Machine-learning estimates, not calculations

Formula & Functional & Work per unit area to separate the interface into two free surfaces [J/m^2] \\
\hline
cubic BaNbO$_3$ (100)/cubic VN (100) & ML-r²SCAN+rVV10 & 2.8 \\
tetragonal WSi$_2$ (110)/rhombohedral Ti$_5$Al$_2$C$_3$ (0001) & ML-r²SCAN+rVV10 & 4.8 \\